A fitted model's guesses for real and hypothetical materials

We ran ML-HSE06 on a learned potential's paths on chlorine vacancy migration in Nd6CuW2O13Cl5 (space group P-1) (ion charge: 2, path: the easiest) and found that its migration barrier is 1.19 eV.

We ran ML-hybrid DFT (HSE06) on C10H20ZnO12 (space group P-1) and found that its predicted band gap is 4.78 eV.

When I on Te's site in TeSe2 (space group R-3m) is calculated with ML-hybrid DFT (HSE06) (remark: further charges may be stable), the transition level above valence band (0/-1) is 0.50 eV.

When a LiNbRu2(331) slab (space group Fm-3m) is calculated with ML-DFT (r2SCAN), the work function is 3.99 eV.

When a film of Fe(110) on Nb2C(01−11) is calculated with ML-r2SCAN+rVV10 (remark: this method failed a lab check), the work of separation is 4.09 J/m².

We ran ML-r2SCAN+rVV10 with HSE06 band edges on a film of Nb(110) on Y2O3(110) and found that its electron barrier is 1.54 eV.

We ran ML-hybrid DFT (HSE06) on a vacant sulfur site in CaGa2S4 (space group Fddd) (remark: further charges may be stable) and found that its transition level above valence band (0/-1) is 3.13 eV.

We ran ML-r2SCAN+rVV10 on a-(B2O3)0.556(CaO)0.387(Al2O3)0.056 (remark: a learned potential made the glass) and found that its density is 2.46 g/cm³.